# A fitted model's guesses (not simulated directly)

We ran ML-r2SCAN on NdIr2Zn3 [No. 63] and found that its bulk modulus B0 is 131 GPa. When K2MgSnO4 [No. 5] is calculated with ML-r2SCAN+rVV10, the bulk modulus B0 is 50.4 GPa.